Estimates, from a fitted model

For each compound: ML-estimated a-axis lattice constant [angstroms]; ML-estimated bulk modulus K [gigapascals]; ML-estimated melting temperature [K]; ML-estimated Debye temperature [K]
P63/mcm La5In3F = 9.4 53 1500 200
I4/mcm Fe1.85K0.15Ni = 7.6 129 1400 380
Fm-3m SnSiRu2 = 5.82 197 1900 390
R-3m K2Zr(CrO3)2 = 4.60 123 2100 540
Fm-3m VCu2Sn = 6.14 123 1200 250
R-3 BaCo2As1.94V0.06O8 = 5.12 57 1400 360
P63 Sm3AlNiS7 = 9.7 69 1700 300
F-43m CoGd4Mg = 13.4 47.9 1000 190